Estimated by a model fitted to DFT

cubic ErMg(111) with a tetragonal TiAl$_3$(001) overlayer by estimated r2SCAN+rVV10 → interface separation energy 2.7 J m-2
orthorhombic CaB$_2$O$_4$(001) with a tetragonal GeO$_2$(100) overlayer by estimated r2SCAN+rVV10 → interface separation energy 0.7 J m-2